Estimated by a model fitted to DFT

According to ML-r²SCAN+rVV10, Im-3m Na(110) on Pnma LaLuO3(100) (remark: this method failed a lab check: work of separation) has a work per unit area to separate the interface into two free surfaces of 0.72 J/m^2.

According to ML-r²SCAN+rVV10, orthorhombic ZnSb(010) on top of cubic CaS(100) has a work per unit area to separate the interface into two free surfaces of 0.36 J/m^2.